- ZrPtZn (Pnma), (100) surface: ML-DFT-r2SCAN surface formation energy 1.71 J/m^2
- Fe9Ho4B3O24 (Pccm, No. 49): ML-DFT-r2SCAN mean κ_lat at 300 K with no phonon–isotope scattering (r2SCAN phonon BTE) 3.7 W m⁻¹ K⁻¹
- SnGa2RaAs4 (I-4, No. 82): ML-DFT-r2SCAN predicted band gap E_g 0.12 eV
- GaBeSbS (R3m, No. 160), interstitial S diffusion, path: the easiest: ML-r²SCAN+rVV10 on a learned potential's paths migration energy 0.75 eV
- Zn2KF5 (Cmcm, No. 63): ML-r²SCAN0 (remark: without LO-TO splitting) highest phonon wavenumber at q = 0 (without LO–TO splitting) 530 cm⁻¹
- Pd2BaSe3 (P212121, No. 19): ML-DFT-r2SCAN high-frequency dielectric constant ε_∞ 11.7
- FeSc2Sb3O12 (P1, No. 1), at 300 K: ML-DFT-r2SCAN isotope-pure lattice thermal conductivity (LTC) 12.8 W m⁻¹ K⁻¹
- Si(110)/YC2 interface: ML-DFT-r2SCAN interface energy 0.26 J/m^2
- Ta2MoC2 (P4/nmm): ML-DFT-r2SCAN bulk resistivity at room temperature 17.9 uOhm cm
- Be6K8S5O5 (C2/c, No. 15), interstitial O, in the growth that favours it most: ML-r²SCAN with HSE06 band edges (remark: further charges may be stable) formation energy with the Fermi level at midgap 1.25 eV
- glassy tin aluminum zinc oxide (Al/(Sn+Al+Zn) = 0.25, Zn/(Sn+Al+Zn) = 0.06): ML-DFT-r2SCAN (remark: a learned potential made the glass) total dielectric constant (electronic + ionic) 13.4
- ZnTbKTe3(010) surface (Cm, No. 8): ML-r²SCAN+rVV10 (remark: 4f levels left out) VBM depth below vacuum 4.67 eV
- SnIrCoSc(100) surface (F-43m, No. 216): ML-DFT-r2SCAN surface formation energy 2.04 J/m^2
- Mg2As2Se7(111) surface (C2/m, No. 12), from the bulk band edges: ML-DFT-HSE06 VBM depth below vacuum 5.97 eV
- AlRb3P2 (Ibam, No. 72), Al monovacancy: ML-r²SCAN+rVV10 with HSE06 band edges (remark: further charges may be stable) acceptor level (−/0) above E_v 0.95 eV
- a-SiO2 with a crystalline GaRu metal gate: ML-DFT-r2SCAN (remark: a learned potential made the glass) W_sep (unrelaxed) 0.31 J/m^2